A fitted model's guesses for known or invented materials:

[ML-r²SCAN with HSE06 band edges] tetragonal BeLu2O4 [I-42d, #122], Lu_Be defect (remark: further charges may be stable): (0/-) acceptor level above the valence band = 5.33 eV
[ML-DD-RSH-CAM] orthorhombic ThLi2Te3 [Fddd, #70], N_Te defect (remark: further charges may be stable): (0/-) acceptor level above the valence band = 0.13 eV
[ML-hybrid DFT (HSE06)] rhombohedral ordered In0.5Ga0.5P [R3m, #160], C_P defect (remark: further charges may be stable): (0/-) acceptor level above the valence band = 0.04 eV
[ML-r²SCAN with HSE06 band edges] orthorhombic hafnium dioxide [Pbcn, #60], N_O defect (remark: further charges may be stable): (0/-) acceptor level above the valence band = 2.33 eV
[ML-hybrid DFT (HSE06)] monoclinic Y2O4 [C2/m, #12], Zr_Y defect (remark: further charges may be stable): (0/-) acceptor level above the valence band = 4.56 eV
[ML-hybrid DFT (HSE06)] cubic InSbO3 [P-43m, #215], Ni_In defect (remark: further charges may be stable): (0/-) acceptor level above the valence band = 0.69 eV
[ML-r²SCAN with HSE06 band edges] Ag2PO3F [C2/c], N on O's site (remark: further charges may be stable): (0/-) acceptor level above the valence band = 1.60 eV
[ML-DD-RSH-CAM] cubic PdScSb [F-43m, #216], v_Sb defect (remark: further charges may be stable): (0/-) acceptor level above the valence band = 0.20 eV
[ML-r²SCAN with HSE06 band edges] monoclinic Ag2Sb2Te3S [C2, #5], N_Te defect (remark: further charges may be stable): (0/-) acceptor level above the valence band = 0.00 eV
[ML-hybrid DFT (HSE06)] InGaAs2 [P-4m2], O on As's site (remark: further charges may be stable): (0/-) acceptor level above the valence band = 0.73 eV
[ML-hybrid DFT (HSE06)] trigonal Cr4Si3S2O24 [P-31c, #163], S_Si defect (remark: further charges may be stable): (0/-) acceptor level above the valence band = 3.01 eV
[ML-r²SCAN+rVV10 with HSE06 band edges] rhombohedral ordered CdTe0.75Se0.25 [R3m, #160], N_Se defect (remark: further charges may be stable): (0/-) acceptor level above the valence band = 0.05 eV
[ML-hybrid DFT (HSE06)] GeP [Cmc21], C on P's site (remark: further charges may be stable): (0/-) acceptor level above the valence band = 0.40 eV
[ML-r²SCAN with HSE06 band edges] monoclinic Bi2Ra2O5 [C2/m, #12], v_Bi defect (remark: further charges may be stable): (0/-) acceptor level above the valence band = 1.18 eV
[ML-r²SCAN with HSE06 band edges] tetragonal SnBa2As4 [I-42d, #122], As_i defect (remark: further charges may be stable): (0/-) acceptor level above the valence band = 0.64 eV
[ML-r²SCAN with HSE06 band edges] orthorhombic LaV2O9I [Pbcm, #57], As_V defect (remark: further charges may be stable): (0/-) acceptor level above the valence band = 3.38 eV
[ML-DD-RSH-CAM] tetragonal Bi2Ca4O [I4/mmm, #139], v_Bi defect (remark: further charges may be stable): (0/-) acceptor level above the valence band = 1.82 eV
[ML-r²SCAN with HSE06 band edges] hexagonal copper(I) aluminate [P63/mmc, #194], v_Cu defect (remark: further charges may be stable): (0/-) acceptor level above the valence band = 0.21 eV
[ML-r²SCAN with HSE06 band edges] La3YO6 [R-3], In on La's site (remark: further charges may be stable): (0/-) acceptor level above the valence band = 4.47 eV
[ML-DD-RSH-CAM] cubic IrPS [P213, #198], N_S defect (remark: further charges may be stable): (0/-) acceptor level above the valence band = 0.55 eV
[ML-hybrid DFT (HSE06)] AgIn2PTe2 [I-4m2], Ag vacancy (remark: further charges may be stable): (0/-) acceptor level above the valence band = 0.04 eV
[ML-r²SCAN with HSE06 band edges] cubic LuLa3O6 [Ia-3, #206], Pd_La defect (remark: further charges may be stable): (0/-) acceptor level above the valence band = 1.86 eV
[ML-DD-RSH-CAM] tetragonal SnAgLa3Se7 [I-4c2, #120], Nb_Sn defect (remark: further charges may be stable): (0/-) acceptor level above the valence band = 1.80 eV
[ML-r²SCAN+rVV10 with HSE06 band edges] cubic BeCd3Te4 [P-43m, #215], N_Te defect (remark: further charges may be stable): (0/-) acceptor level above the valence band = 0.10 eV
[ML-DFT (r2SCAN)] trigonal silicon(IV) oxide [P3221, #154], N_O defect (remark: further charges may be stable): (0/-) acceptor level above the valence band = 3.68 eV
[ML-r²SCAN with HSE06 band edges] scheelite lanthanum orthoniobate, N_O defect (remark: further charges may be stable): (0/-) acceptor level above the valence band = 2.03 eV
[ML-DD-RSH-CAM] orthorhombic Sn2Al2CuP5 [P21212, #18], v_Cu defect (remark: further charges may be stable): (0/-) acceptor level above the valence band = 0.04 eV
[ML-hybrid DFT (HSE06)] monoclinic ReBa2KN4 [P21/m, #11], N_i defect (remark: further charges may be stable): (0/-) acceptor level above the valence band = 2.18 eV
[ML-hybrid DFT (HSE06)] K2CuAlAs2 [Ibam], As vacancy (remark: further charges may be stable): (0/-) acceptor level above the valence band = 1.24 eV
[ML-r²SCAN with HSE06 band edges] Ga8SbAs7 [F-43m], Mg on Ga's site (remark: further charges may be stable): (0/-) acceptor level above the valence band = 0.03 eV
[ML-hybrid DFT (HSE06)] trigonal Zn2CaBaO2Se2 [P3m1, #156], v_Se defect (remark: further charges may be stable): (0/-) acceptor level above the valence band = 3.04 eV
[ML-hybrid DFT (HSE06)] Y6SeO12 [R-3], Cl on O's site (remark: further charges may be stable): (0/-) acceptor level above the valence band = 2.75 eV